# Machine-learning estimates for real and hypothetical materials

When a-(TeO$_{2}$)$_{0.633}$(Bi$_{2}$O$_{3}$)$_{0.19}$(La$_{2}$O$_{3}$)$_{0.076}$(WO$_{3}$)$_{0.101}$ is calculated with ML-r2SCAN with HSE06's shift (remark: a learned potential made the glass; this method failed a lab check), the estimated optical band gap E$_{g}$ from the Tauc plot is 3.6 eV.
When ScB$_{2}$/O-terminated diamond(110) is calculated with ML-r2SCAN with HSE06 band edges (remark: this method failed a lab check), the n-SBH is 3.3 eV.
When Si(100) grown on CuAu(001) is calculated with ML-r2SCAN+rVV10 (remark: this method failed a lab check), the W$_{sep}$ is 3.2 J/m2.
We ran ML-r2SCAN+rVV10 on CsAgIn$_{2}$S$_{4}$ (space group R-3m) and found that its E$_{f}$ is -0.8 eV per atom.
When (YO)(CO$_{2}$)(BF$_{4}$) (space group P-1) is calculated with ML-HSE06, the estimated band-gap energy is 8.1 eV.
When Mn$_{8}$O$_{21}$ (space group P-1) is calculated with ML-r2SCAN+U, with HSE06's ε∞, the total (electronic + ionic) dielectric constant is 11.
When P2/c InTaO4(010) on P41212 TeO2(110) is calculated with ML-r2SCAN+rVV10 with HSE06 band edges, the valence band lineup (InTaO$_{4}$ measured from TeO$_{2}$) is -1.0 eV.
When MgCdSb8Pb3 (space group R-3m) is calculated with ML-r2SCAN+rVV10, the estimated band-gap energy is 0.0 eV.
When Rb$_{4}$Al$_{3}$GaS$_{8}$ (space group I4/mcm) is calculated with ML-r2SCAN+rVV10, the shear modulus is 15 GPa.
We ran an ML model of a dielectric-dependent hybrid+SOC on the La$_{0.5}$Bi$_{0.5}$Sc$_{0.5}$In$_{0.5}$O$_{3}$/KNbO$_{3}$ heterojunction, pseudomorphic on LSAT(001) (remark: this method failed a lab check) and found that its valence band lineup (La$_{0.5}$Bi$_{0.5}$Sc$_{0.5}$In$_{0.5}$O$_{3}$ measured from KNbO$_{3}$) is 1.1 eV.
We ran ML-r2SCAN on Os/α-Ga$_{2}$O$_{3}$(0001) and found that its specific interfacial energy is 3.2 J/m2.
When LiCu$_{3}$W$_{2}$Se$_{14}$ (space group C2) is calculated with ML-r2SCAN+D4, the E$_{f}$ is -0.3 eV per atom.
When Sr$_{2}$MgRh$_{4}$Bi$_{3}$ (space group P-4m2) is calculated with ML-r2SCAN, the estimated band-gap energy is 0.0 eV.
We ran ML-r2SCAN on crystalline CoZrN$_{2}$/amorphous Al$_{2}$O$_{3}$ (remark: a learned potential made the glass) and found that its unrelaxed work of separation is 1.7 J/m2.
We ran ML-r2SCAN+U+rVV10 on Ba3HfV6W2O18 (space group P1) and found that its total (electronic + ionic) dielectric constant is 18.
We ran an ML model of the study of adsorption in HSE06+D4 (starting from r2SCAN's structures) on the (010) surface of Ir6Sr5Ga (space group Cmmm) and found that its adsorption energy ΔE_H calculated with HSE06+D4 is -1.1 eV.